At the ML-DFT (r2SCAN) level, TaMoNiBe3 (space group R3m) shows a largest sphere-integrated spin magnetisation of 0.39 Bohr magnetons.
According to ML-DFT (r2SCAN), MnNi3Zn2 (space group P4/mmm) has a largest sphere-integrated spin magnetisation of 3.76 Bohr magnetons.
According to ML-DFT (r2SCAN), Be2MnC2 (space group C2/m) has a largest sphere-integrated spin magnetisation of 2.18 Bohr magnetons.
According to ML-r2SCAN+U, Sr3Ni10OF26 (space group C2/m) has a largest sphere-integrated spin magnetisation of 1.79 Bohr magnetons.
According to ML-DFT (r2SCAN), CaVS2 (space group R-3m) has a largest sphere-integrated spin magnetisation of 2.37 Bohr magnetons.
At the ML-DFT (r2SCAN) level, Dy4CuBi2O5 (space group Cm) (remark: 4f moments left out) shows a largest sphere-integrated spin magnetisation of 0.18 Bohr magnetons.
According to ML-r2SCAN+U, PVO4 (space group Cmmm) has a largest sphere-integrated spin magnetisation of 1.54 Bohr magnetons.
At the ML-r2SCAN+U level, Mg2Cu(BO3)2 (space group C2/m) shows a largest sphere-integrated spin magnetisation of 0.74 Bohr magnetons.